CaInMgSbSi (P3m1, trigonal) was studied in ML-r²SCAN, where its hole mass equals 0.271 m_e.